Output of a DFT surrogate for known or invented materials (not first-principles results)

When FeV2Si3 [P4/mmm] is calculated with ML-DFT (r2SCAN), the shear modulus G is 132 GPa. When cubic Y3Hf6Al17Ga18Fe [Im-3] is calculated with ML-DFT (r2SCAN), the shear modulus G is 58 GPa. When K3TaI8 [C2/c] is calculated with ML-DFT (r2SCAN), the shear modulus G is 4.28 GPa. We ran ML-DFT (r2SCAN) on orthorhombic Ti3Nb6Mo3C5 [Pca21] and found that its shear modulus G is 126 GPa.